Estimated by a model fitted to DFT

When interstitial Ta diffusion in LaAlO3 in R-3c (rhombohedral, charge +5) is calculated with ML-estimated HSE06, the activation energy for migration is 3.53 eV.
We ran estimated r2SCAN on interstitial Co in the +2 charge state in AlN (wurtzite) and found that its long-range migration barrier is 1.57 eV.
We ran surrogate r2SCAN on La on interstitial sites carrying total charge +3 in GaSb (zinc-blende) and found that its migration enthalpy is 1.49 eV.
When Ru in interstitial configuration carrying total charge 0 in zinc-blende ZnSe is calculated with ML-r2SCAN, the migration barrier is 0.88 eV.